Surrogate-model predictions

Formula	Theory	Remark	Ideal work of separation [J m-2]
tetragonal MoO2(100) on top of CaGe2O5(100)	estimated r²SCAN+rVV10	this method failed a lab check: work of separation	1.24